Estimates, from a fitted model

compound | ML-estimated shear modulus μ [gigapascals]
YTi3CO: 94
Zr$_{2.71}$Ni$_{2}$Sn$_{0.29}$ [P4$_{2}$/mnm]: 52
PrAl0.17GeRh0.83: 38.6
Sr$_{2}$YPd$_{3}$O$_{7}$: 62
PdPCa [Cmcm]: 44.7
HfAlFe2: 99
Ga$_{0.54}$Fe$_{2.46}$O$_{4}$ [Fd-3m]: 60
ZrMn$_{8}$Si$_{15}$: 116